Compound  Functional  Remark  Threshold shift [V]
amorphous SiO2/HfO2 with an oxide layer of 50% Lu and 50% Yb  ML-r2SCAN meta-GGA  a learned potential made the glass; this method failed a lab check; the HfO2 is largely crystalline  -0.262
amorphous SiO2/HfO2 with an oxide layer of 75% Ag and 25% Li  ML-r2SCAN meta-GGA  a learned potential made the glass; this method failed a lab check; the HfO2 is largely crystalline  -0.979
a-SiO2/(Ba,Ca)O_x/a-HfO2 (Ba:Ca = 75:25 in the interlayer)  ML-r2SCAN meta-GGA  a learned potential made the glass; this method failed a lab check; the HfO2 is largely crystalline  -1.278
a-SiO2/(Ag,W)O_x/a-HfO2 (Ag:W = 75:25 in the interlayer)  ML-r2SCAN meta-GGA  a learned potential made the glass; this method failed a lab check; the HfO2 is largely crystalline  -0.866
a-SiO2/(Yb,Y)O_x/a-HfO2 (Yb:Y = 75:25 in the interlayer)  ML-r2SCAN meta-GGA  a learned potential made the glass; this method failed a lab check; the HfO2 is largely crystalline  -0.297
a-SiO2/(Po,Tl)O_x/a-HfO2 (Po:Tl = 75:25 in the interlayer)  ML-r2SCAN meta-GGA  a learned potential made the glass; this method failed a lab check; the HfO2 is largely crystalline  -0.918
amorphous SiO2/HfO2 stack with an oxide layer whose cations are 50% barium and 50% indium at a combined areal density of 3.6×10¹⁴ cm⁻²  ML-r2SCAN meta-GGA  a learned potential made the glass; this method failed a lab check; the HfO2 is largely crystalline  -0.909
a-SiO2/(La,Nb)O_x/a-HfO2 (La:Nb = 75:25 in the interlayer)  ML-r2SCAN meta-GGA  a learned potential made the glass; this method failed a lab check; the HfO2 is largely crystalline  -0.504
a-SiO2/(Pa,Sm)O_x/a-HfO2 (Pa:Sm = 75:25 in the interlayer)  ML-r2SCAN meta-GGA  a learned potential made the glass; this method failed a lab check; the HfO2 is largely crystalline  -0.199
amorphous SiO2/HfO2 with an oxide layer of 75% Y and 25% Eu  ML-r2SCAN meta-GGA  a learned potential made the glass; this method failed a lab check; the HfO2 is largely crystalline  -0.406
a-SiO2/(Pr,Ge)O_x/a-HfO2 (Pr:Ge = 75:25 in the interlayer)  ML-r2SCAN meta-GGA  a learned potential made the glass; this method failed a lab check; the HfO2 is largely crystalline  -0.486
a-SiO2/(Gd,Tm)O_x/a-HfO2 (Gd:Tm = 50:50 in the interlayer)  ML-r2SCAN meta-GGA  a learned potential made the glass; this method failed a lab check; the HfO2 is largely crystalline  -0.345
a-SiO2/(Li,Ta)O_x/a-HfO2 (Li:Ta = 50:50 in the interlayer)  ML-r2SCAN meta-GGA  a learned potential made the glass; this method failed a lab check; the HfO2 is largely crystalline  -0.634
a-SiO2/(Mo,Y)O_x/a-HfO2 (Mo:Y = 75:25 in the interlayer)  ML-r2SCAN meta-GGA  a learned potential made the glass; this method failed a lab check; the HfO2 is largely crystalline  -0.256
a-SiO2/(W,Dy)O_x/a-HfO2 (W:Dy = 75:25 in the interlayer)  ML-r2SCAN meta-GGA  a learned potential made the glass; this method failed a lab check; the HfO2 is largely crystalline  -0.201
a-SiO2/(Rb,Tm)O_x/a-HfO2 (Rb:Tm = 75:25 in the interlayer)  ML-r2SCAN meta-GGA  a learned potential made the glass; this method failed a lab check; the HfO2 is largely crystalline  -1.702
a-SiO2/(Ga,Zr)O_x/a-HfO2 (Ga:Zr = 75:25 in the interlayer)  ML-r2SCAN meta-GGA  a learned potential made the glass; this method failed a lab check; the HfO2 is largely crystalline  0.078
a-SiO2/(Th,Sc)O_x/a-HfO2 (Th:Sc = 75:25 in the interlayer)  ML-r2SCAN meta-GGA  a learned potential made the glass; this method failed a lab check; the HfO2 is largely crystalline  -0.336
a-SiO2/(Ga,In)O_x/a-HfO2 (Ga:In = 50:50 in the interlayer)  ML-r2SCAN meta-GGA  a learned potential made the glass; this method failed a lab check; the HfO2 is largely crystalline  -0.037
a-SiO2/(V,Li)O_x/a-HfO2 (V:Li = 75:25 in the interlayer)  ML-r2SCAN meta-GGA  a learned potential made the glass; this method failed a lab check; the HfO2 is largely crystalline  -0.522
amorphous SiO2/HfO2 with an oxide layer of 75% Al and 25% Sm  ML-r2SCAN meta-GGA  a learned potential made the glass; this method failed a lab check; the HfO2 is largely crystalline  -0.081
a-SiO2/(Li,Ge)O_x/a-HfO2 (Li:Ge = 50:50 in the interlayer)  ML-r2SCAN meta-GGA  a learned potential made the glass; this method failed a lab check; the HfO2 is largely crystalline  -0.537
a-SiO2/(Be,C)O_x/a-HfO2 (Be:C = 75:25 in the interlayer)  ML-r2SCAN meta-GGA  a learned potential made the glass; this method failed a lab check; the HfO2 is largely crystalline  0.060